Y-Au-Pt-Ga compound Y₂AuPt₄Ga₃ (P4̄m2, no. 115); ML-DFT (r2SCAN); resistivity–mean free path product along the best axis: 14 ×10⁻¹⁶ Ω m²
YHfZnAs3 (P21/m); ML-r²SCAN+rVV10; resistivity–mean free path product along the best axis: 90 ×10⁻¹⁶ Ω m²
titanium platinum oxide (TiPt₃O₆) (Cmmm, no. 65); ML-r²SCAN+U; resistivity–mean free path product along the best axis: 20 ×10⁻¹⁶ Ω m²
GeAl (Cmcm, no. 63); ML-DFT (r2SCAN); resistivity–mean free path product along the best axis: 7 ×10⁻¹⁶ Ω m²
Sr₅Ge₂Sb (C2/m, no. 12); ML-DFT (r2SCAN); resistivity–mean free path product along the best axis: 321 ×10⁻¹⁶ Ω m²
La2SiSnTe4 (Cm); ML-DFT (r2SCAN); resistivity–mean free path product along the best axis: 226 ×10⁻¹⁶ Ω m²
CaScZn5Ag5 (P63/mmc); ML-DFT (r2SCAN); resistivity–mean free path product along the best axis: 12 ×10⁻¹⁶ Ω m²
Na-Pt-In compound Na₄PtIn (P6₃/mmc, no. 194); ML-DFT (r2SCAN); resistivity–mean free path product along the best axis: 16 ×10⁻¹⁶ Ω m²
Nb-Ni-Al compound NbNiAl₂ (P4/mmm, no. 123); ML-DFT (r2SCAN); resistivity–mean free path product along the best axis: 12 ×10⁻¹⁶ Ω m²
Y-In-Sn compound Y₃In₄Sn₇ (C2/m, no. 12); ML-DFT (r2SCAN); resistivity–mean free path product along the best axis: 18 ×10⁻¹⁶ Ω m²
Sr4GeAs (C2/c); ML-DFT (r2SCAN); resistivity–mean free path product along the best axis: 49 ×10⁻¹⁶ Ω m²
Mg6AlSn (P4/mmm); ML-DFT (r2SCAN); resistivity–mean free path product along the best axis: 11 ×10⁻¹⁶ Ω m²